# Predictions of a model fitted to DFT for possibly hypothetical materials

We ran ML-r²SCAN+rVV10 on KVTe4 (C2/m, monoclinic) and found that its spin-orbit-corrected cohesive energy E_coh is 2.99 eV atom⁻¹.

We ran ML-r²SCAN+rVV10 on Cr3Zn2O4 (C2/m, monoclinic) and found that its spin-orbit-corrected cohesive energy E_coh is 4.52 eV atom⁻¹.

When YZnInAu3 (Pmn21) is calculated with ML-r2SCAN, the spin-orbit-corrected cohesive energy E_coh is 3.65 eV atom⁻¹.

When Ac3Sc3Ag4Te2S12 (P4/mmm, tetragonal) is calculated with ML-r2SCAN, the spin-orbit-corrected cohesive energy E_coh is 4.50 eV atom⁻¹.

We ran ML-r²SCAN+rVV10 on Y6Sb3NP2 (C2/m) and found that its spin-orbit-corrected cohesive energy E_coh is 5.39 eV atom⁻¹.

We ran ML-r2SCAN on RhCuGa4 (I41/amd) and found that its spin-orbit-corrected cohesive energy E_coh is 3.68 eV atom⁻¹.

We ran ML-r2SCAN on CaNiAu4 (C2/m, monoclinic) and found that its spin-orbit-corrected cohesive energy E_coh is 3.82 eV atom⁻¹.

We ran ML-r²SCAN+rVV10 on ordered RbPbAs0.5Sb0.5 (P3m1, trigonal) and found that its spin-orbit-corrected cohesive energy E_coh is 2.33 eV atom⁻¹.

We ran ML-r2SCAN on Rb15Ca5Ag4Sn2P6 (P-1, triclinic) and found that its spin-orbit-corrected cohesive energy E_coh is 2.34 eV atom⁻¹.

When HfV2Mo (Immm) is calculated with ML-r2SCAN, the spin-orbit-corrected cohesive energy E_coh is 5.23 eV atom⁻¹.

When CrCu4RuAu3 (P-6m2, hexagonal) is calculated with ML-r2SCAN, the spin-orbit-corrected cohesive energy E_coh is 3.97 eV atom⁻¹.

We ran ML-r2SCAN on AuSn6Ga12 (R-3, rhombohedral) and found that its spin-orbit-corrected cohesive energy E_coh is 2.79 eV atom⁻¹.